CdIrO3 (P-4m2, No. 115), (101) slab
functional: ML-RPBE
adsorption energy of Cl by RPBE: -0.7 eV